# Learned estimates of DFT results for possibly hypothetical materials (not first-principles results)

[ML-DFT (r2SCAN)] WGaMo (#63): G-modulus = 113 GPa
[ML-DFT (r2SCAN)] La4CoInTe (#63): G-modulus = 20.5 GPa